Estimated by a model fitted to DFT

{"formula": "P4_2/mnm TaO2 (101)/Fm-3m MgO (100) interface", "xc": "ML-predicted r²SCAN+rVV10", "remark": "this method failed a lab check: work of separation", "work of separation per unit area [J/m2]": 1.1}
{"formula": "Pm-3m ThRh3 (110)/I4/mmm Sr4As2O (001) interface", "xc": "ML-predicted r²SCAN+rVV10", "remark": "this method failed a lab check: work of separation", "work of separation per unit area [J/m2]": 2.1}
{"formula": "P63/mmc AlTi4N3(0001) on I4/mmm PbF4(001)", "xc": "ML-predicted r²SCAN+rVV10", "remark": "this method failed a lab check: work of separation", "work of separation per unit area [J/m2]": 8.3}
{"formula": "Ti(0001) on TiO2(101) (rutile structure)", "xc": "ML-predicted r²SCAN+rVV10", "remark": "this method failed a lab check: a work of adhesion's change between two substrates", "interface separation energy [J/m2]": 3.5}
{"formula": "C2/m Ni3Sn4 (20-1)/Cmce Ga (100) interface", "xc": "ML-predicted r²SCAN+rVV10", "work of separation per unit area [J/m2]": 1.8}
{"formula": "Pm-3m NdZn (110)/P6_3/mmc V2AlC (10-10) interface", "xc": "ML-predicted r²SCAN+rVV10", "work of separation per unit area [J/m2]": 2.2}
{"formula": "orthorhombic perovskite-type LaGaO3 (120)–Ni (111) interface", "xc": "ML-predicted r²SCAN+rVV10", "remark": "this method failed a lab check: a work of adhesion's change between two substrates", "interface separation energy [J/m2]": 1.5}
{"formula": "P2_1/c Pd7Se2 (10-1)/I4/mcm Cr5B3 (101) interface", "xc": "ML-predicted r²SCAN+rVV10", "work of separation per unit area [J/m2]": 4}
{"formula": "Pnma Sr3SiO (100)/Pnma ScAlO3 (100) interface", "xc": "ML-predicted r²SCAN+rVV10", "work of separation per unit area [J/m2]": 1.2}
{"formula": "Fm-3m Ni(110) on P63/mmc Os(10-11)", "xc": "ML-predicted r²SCAN+rVV10", "work of separation per unit area [J/m2]": 5.3}
{"formula": "Pm-3m LaCd (110)/Pm-3m Ti3InN (100) interface", "xc": "ML-predicted r²SCAN+rVV10", "work of separation per unit area [J/m2]": 2.1}
{"formula": "C2/m TaSb2(20-1) on Cmcm YSi(111)", "xc": "ML-predicted r²SCAN+rVV10", "work of separation per unit area [J/m2]": 1.6}